Within ML-DFT (r2SCAN), Sr₃TiSi₂B₂O₁₂ (C2/m) is found to have an electronic permittivity by r2SCAN of 3.3.